Predictions of a model fitted to DFT (not simulated directly)

Crystal  Functional  Remark  Young's modulus (Y) [GPa]
a-Ge38Se43S19  ML-r2SCAN+rVV10  a learned potential made the glass  21.4